Approximate values from a learned model for possibly hypothetical materials (not calculations)

We ran ML-r²SCAN+rVV10 on Sb4S6 (space group P21/m) and found that its tensile modulus is 37.6 GPa.

We ran ML-r2SCAN on V6Ge5 (space group Ibam, #72) and found that its magnetization is 0.010 T.